# Output of a DFT surrogate (not simulated directly)

* K2Mg2Se2S [C2/m]: ML-r2SCAN+rVV10 G-modulus 14 GPa
* LaBiSnSe4 [P2_1, no. 4]: ML-r2SCAN+rVV10 G-modulus 19 GPa